Output of a DFT surrogate for real and hypothetical materials:

With ML-r2SCAN+rVV10, we obtain for C15H12BrGaO (P21) a density of 1.8 g/cm³.

Calculations on SrMg2Sc2Ga2Ir2Au (P3m1) with ML-r2SCAN yield an elastic constant (C12) of 82 GPa.